Estimated by a model fitted to DFT

Within ML-estimated HSE06, the Hf_Si-P_Si pair in β-Si3N4 is found to have a binding energy of the complex formed via Hf_Si(-2) + P_Si(-1) → Hf_Si–P_Si(-3) of 1.08 eV. Sb replacing a Si atom next to a Fe_i interstitial in Si2N2O (Cmc21) was studied in ML-HSE06, where its binding energy associated with Sb_Si(-2) + Fe_i(0) → Sb_Si–Fe_i(-2) equals 1.34 eV. Within surrogate HSE06, Ba in place of one Y atom paired with Si at an O site in bixbyite Y2O3 is found to have a binding energy associated with Ba_Y(-1) + Si_O(+4) → Ba_Y–Si_O(+3) of 2.06 eV. The Ag_Si-Li_i complex in c-Si was studied in ML-HSE06, where its reaction energy gain for Ag_Si(0) + Li_i(+1) → Ag_Si–Li_i(+1) equals 0.42 eV. Within estimated HSE06, Nb occupying one B site with Ca substituting for B as its nearest neighbour in bulk hexagonal BN is found to have an energy gain upon Ca_B(0) + Nb_B(+2) → Ca_B–Nb_B(+2) of 1.48 eV. Within surrogate HSE06, the first-neighbour pair formed by Au at a site normally held by Si and Ti occupying one Si site in 4H-SiC is found to have a binding energy (positive if they attract) (Au_Si(-1) + Ti_Si(0) → Au_Si–Ti_Si(-1)) of 0.3 eV. Within ML-HSE06, Sc occupying one W site as a nearest neighbour of one Ge atom in place of a host W atom in 2H-WS2 is found to have a pair binding energy (Ge_W(0) + Sc_W(-1) → Ge_W–Sc_W(-1)) of 0.14 eV. A nearest-neighbor pair of interstitial oxygen and a zirconium atom occupying a magnesium site in rock-salt MgO was studied in surrogate HSE06, where its binding energy (positive if they attract) (Zr_Mg(0) + O_i(-2) → Zr_Mg–O_i(-2)) equals 0.85 eV. Within ML-predicted HSE06, a complex of substitutional Zr on the Si sublattice and a Be_i interstitial in quartz (SiO2) (P3221) is found to have a binding energy (Fermi level at the valence band's top) of 0.39 eV. Be replacing an Al atom next to a Li atom occupying an Al site in α-Al2O3 was studied in ML-HSE06, where its neutral-state association energy equals 0.93 eV. A single La atom replacing In as a nearest neighbour of the Cu_i defect in bixbyite In2O3 was studied in ML-HSE06, where its binding energy of the +3 complex equals 0.02 eV. Within estimated HSE06, the Cl_As substitutional defect paired with the Ti_Ga substitutional defect at nearest-neighbour distance in cubic GaAs is found to have a binding energy (positive if they attract) (Cl_As(0) + Ti_Ga(0) → Cl_As–Ti_Ga(0)) of 0.64 eV.